ML-hybrid DFT (HSE06) gives Sb5Zr2O12 (space group C2/m) an estimated band gap of 0.64 eV.

an ML model of the study of a defect (r²SCAN, against HSE06's band edges) gives H in an interstitial position in Ga8SbAs7 (space group F-43m) (remark: further charges may be stable) a defect's formation energy in mid-gap, under the growth that favours it of 2.04 eV.

ML-DFT-PBEsol gives Na2CaSc4Si8O24 (space group C2/m) a bulk modulus of 92 GPa.

ML-r²SCAN+rVV10 predicts that Mg3BiAs2P (space group Pnma) has a shear modulus of 23.4 GPa.